# Estimates from a network trained on simulations

At the ML-r2SCAN+rVV10 with HSE06 band edges level, I-42d MgGeAs2(001) on Pm-3m KTaO3(100) shows a valence band step from KTaO3 to MgGeAs2 of 3.21 eV.

At the ML-r2SCAN+rVV10 level, a hexagonal TaSi2(10-10)/cubic C(100) junction, lattice match 2 (remark: this method failed a lab check) shows an ideal work of separation of 4.11 J m⁻².

According to ML-r2SCAN, largely disordered Au3Fe on amorphous HfO2 (remark: a learned potential made the glass) has an unrelaxed work of adhesion of 1.08 J m⁻².

According to ML-r2SCAN+rVV10 with HSE06 band edges, Cu on La's site in La3CuSiSe7 (P63) (in the growth that favours it most) (remark: further charges may be stable) has a defect formation enthalpy with the Fermi energy at midgap of 1.05 eV.

According to ML-HSE06, FGeN4Y3 (I4/mcm) has a predicted E_g of 3.19 eV.

According to ML-r2SCAN, As2CoF (I4/mmm) has a K_0 of 79 GPa.

According to ML-r2SCAN with HSE06's shift, amorphous Si64B21Mg15 oxynitride with 58% N (remark: a learned potential made the glass; this method failed a lab check) has a predicted Tauc optical gap of 4.96 eV.

According to ML-r2SCAN+rVV10, Ir2Na2S5Se2Si (P213) has a predicted E_g of 1.70 eV.

At the ML-r2SCAN level, a Tc3Mg electrode on SiO2 (remark: a learned potential made the glass; this method failed a lab check) shows an EWF of 3.47 eV.

According to ML-r2SCAN+rVV10 with HSE06 band edges, cubic SrTl(110)/cubic C(100) (remark: this method failed a lab check) has a Φ_Bn of 4.31 eV.

At the ML-r2SCAN level, Ru2B3 on ZnO(10-10) shows a specific interface energy γ_i of 1.12 J m⁻².

At the ML-r2SCAN+rVV10 level, a film of CuPd(110) on KBr(001) (remark: this method failed a lab check) shows an ideal work of separation of 0.58 J m⁻².

According to ML-r2SCAN, amorphous 80.2MgO–19.8Ga2O3 (mol%) (remark: a learned potential made the glass) has a static relative permittivity of 10.6.

At the ML-r2SCAN+rVV10 level, a hexagonal ZrB2(11-20)/cubic CaO(100) junction (remark: this method failed a lab check) shows an ideal work of separation of 1.48 J m⁻².

At the ML-r2SCAN+rVV10 level, a-As12Ge55Te28S5 (remark: a learned potential made the glass) shows a Young's modulus of elasticity of 39.5 GPa.

At the ML-HSE06 level, AgV6O15 (P-1) shows a predicted E_g of 0.30 eV.